Learned estimates of DFT results for possibly hypothetical materials

compound & method & remark & electron barrier [eV] \\
\hline
ZnO(10$\bar{1}$0) with a Sc$_2$Pt overlayer & ML-r²SCAN with HSE06 band edges & this method failed a lab check & -0.25 \\
c-BN(110) with a Hf$_3$Si$_2$ overlayer & ML-r²SCAN with HSE06 band edges & this method failed a lab check & 3.06 \\
diamond(111) with an Ag$_3$Sn overlayer & ML-r²SCAN with HSE06 band edges & this method failed a lab check & 4.03 \\
InGaAs$_2$(001) with a V$_3$Sb overlayer & ML-r²SCAN with HSE06 band edges & this method failed a lab check & 0.00 \\
CrB on Ge(110) & ML-r²SCAN with HSE06 band edges & this method failed a lab check & 0.45 \\
LaS on Ge(110) & ML-r²SCAN with HSE06 band edges & this method failed a lab check & 0.74 \\
InAlAs$_2$(110) with a LaCu$_2$ overlayer & ML-r²SCAN with HSE06 band edges & this method failed a lab check & 0.35 \\
CdTe(110) with a Ta$_5$Si$_3$ overlayer & ML-r²SCAN with HSE06 band edges & this method failed a lab check & 0.01 \\
β-Ga$_2$O$_3$(001) with a V$_3$Si overlayer & ML-r²SCAN with HSE06 band edges & this method failed a lab check & 0.06 \\
AlN(000$\bar{1}$) with an Yb$_3$Si$_5$ overlayer & ML-r²SCAN with HSE06 band edges & this method failed a lab check & 2.63 \\
Si(111) with a Lu$_5$Si$_3$ overlayer, with segregated Ir & ML-r²SCAN with HSE06 band edges & this method failed a lab check & 0.25 \\
NbIr3 on ZnS(001) & ML-r²SCAN with HSE06 band edges & this method failed a lab check & 1.18 \\
AlN(000$\bar{1}$) with a ZrOs overlayer & ML-r²SCAN with HSE06 band edges & this method failed a lab check & 2.60 \\
Ti5Sn3 on ZnTe(001) & ML-r²SCAN with HSE06 band edges & this method failed a lab check & 1.20 \\
3C-SiC(110) with a V$_2$C overlayer & ML-r²SCAN with HSE06 band edges & this method failed a lab check & 0.47 \\
ErAu on AlP(001) & ML-r²SCAN with HSE06 band edges & this method failed a lab check; 4f levels left out & 0.24 \\
InAlAs$_2$(001) with a V$_3$B$_2$ overlayer & ML-r²SCAN with HSE06 band edges & this method failed a lab check & 0.57 \\
HfNi2Ga on InGaP2(001) & ML-r²SCAN with HSE06 band edges & this method failed a lab check & 0.70 \\
O-terminated diamond(110) with a Nb$_3$Au overlayer & ML-r²SCAN with HSE06 band edges & this method failed a lab check & 3.38 \\
Ge(111) with a SrVO$_3$ overlayer & ML-r²SCAN with HSE06 band edges & this method failed a lab check & 0.41 \\
α-Ga$_2$O$_3$(0001) with a LaIr$_2$ overlayer & ML-r²SCAN with HSE06 band edges & this method failed a lab check & 0.51 \\
Mg on AlGaN2(10-10) & ML-r²SCAN with HSE06 band edges & this method failed a lab check & 2.06 \\
AlN(10$\bar{1}$0) with a ZrVSi overlayer & ML-r²SCAN with HSE06 band edges & this method failed a lab check & 2.54 \\
YSe on 6H-SiC(000-1) & ML-r²SCAN with HSE06 band edges & this method failed a lab check & 2.64 \\
β-Ga$_2$O$_3$(001) with an AuGa$_2$ overlayer & ML-r²SCAN with HSE06 band edges & this method failed a lab check & 0.79 \\
β-Ga$_2$O$_3$(001) with a PtCoO$_2$ overlayer & ML-r²SCAN with HSE06 band edges & this method failed a lab check & 1.78 \\
InGaP$_2$(110) with a RhIn overlayer & ML-r²SCAN with HSE06 band edges & this method failed a lab check & 0.91 \\
AlAs(110) with a Ca$_5$Si$_3$ overlayer & ML-r²SCAN with HSE06 band edges & this method failed a lab check & 0.82 \\
Pd5B2 on GaN(0001) & ML-r²SCAN with HSE06 band edges & this method failed a lab check & 1.25 \\
H-terminated diamond(111) with an YAu overlayer & ML-r²SCAN with HSE06 band edges & this method failed a lab check & 3.85 \\
LaSi on H-terminated diamond(111) & ML-r²SCAN with HSE06 band edges & this method failed a lab check & 3.28 \\
Si(001) with a Mg$_3$Ge$_5$ overlayer & ML-r²SCAN with HSE06 band edges & this method failed a lab check & 0.34 \\